{"formula": "Mg2CaSe3", "sg": "Pba2, no. 32", "case": "300 K", "xc": "ML-r2SCAN+rVV10", "heat-capacity-weighted relative anharmonic linewidth (% of phonon frequency)": 1.71}
{"formula": "BeAg2GeTe4", "sg": "I-4, no. 82", "case": "300 K", "xc": "ML-r2SCAN+rVV10", "heat-capacity-weighted relative anharmonic linewidth (% of phonon frequency)": 2.97}